Surrogate-model predictions

An Al_Hf substitution paired with Mn on the Hf site in Hf0.5Zr0.5O2 in hafnia's polar orthorhombic form, with Hf and Zr in alternate (001) planes was studied in ML-estimated HSE06, where its defect-pair binding energy for Al_Hf(0) + Mn_Hf(+1) → Al_Hf–Mn_Hf(+1) equals 0.49 eV.
The first-neighbour pair formed by substitutional S on the O site and the Be interstitial in monoclinic HfO2 was studied in surrogate HSE06, where its reaction energy gain for S_O(+2) + Be_i(+2) → S_O–Be_i(+4) equals -0.62 eV.
Within ML-HSE06, a complex of a Hf atom occupying a Si site and Zr substituting for Si in β-Si3N4 is found to have a neutral-state association energy of 0.03 eV.
Within estimated HSE06, Ga substituting for C with substitutional Pt on the C site as its nearest neighbour in 4H-SiC is found to have a binding energy of the complex formed via Ga_C(0) + Pt_C(+2) → Ga_C–Pt_C(+2) of 1 eV.
Barium in place of one zirconium atom paired with nitrogen in place of one oxygen atom in monoclinic ZrO2 was studied in estimated HSE06, where its binding energy (positive if they attract) (between neutral defects) equals 2.57 eV.
Within ML-predicted HSE06, a vanadium interstitial defect paired with a Mn interstitial defect in Ge is found to have a pairing energy for neutral pair from neutral constituents (positive means attraction) of 1.12 eV.
Within ML-HSE06, a Cu atom occupying a Zn site next to a Se atom occupying an O site in wurtzite ZnO is found to have a binding energy (positive if they attract) (Cu_Zn(0) + Se_O(+1) → Cu_Zn–Se_O(+1)) of 0.75 eV.
Within estimated HSE06, a B atom occupying a Si site paired with Pd in place of one Si atom in Si-I is found to have a binding energy (positive if they attract) (Fermi level at mid-gap) of 0.23 eV.
Within surrogate HSE06, the Se_O-F_i complex in α-quartz SiO2 in P3221 is found to have an association energy for Se_O(+2) + F_i(+1) → Se_O–F_i(+3) of 2.41 eV.
The Be_In-In_i pair in zinc-blende InP was studied in surrogate HSE06, where its binding energy (positive if they attract) (Be_In(-1) + In_i(+3) → Be_In–In_i(+2)) equals 1.83 eV.
Within surrogate HSE06, a complex of the Ga_Ca substitutional defect and the O_i defect at nearest-neighbour separation in fluorite CaF2 is found to have a binding energy (positive if they attract) (between neutral defects) of 4.28 eV.
The Al_Ga-Ta_Ga pair in cubic GaAs was studied in ML-estimated HSE06, where its pair binding energy at total charge +1 equals 0 eV.